Surrogate-model predictions

| crystal | system | theory | E_B (neutral) [eV] |
|---|---|---|---|
| monoclinic Ga2O3 | Cu interstitial paired with an O_i interstitial | estimated HSE06 | 1.89 |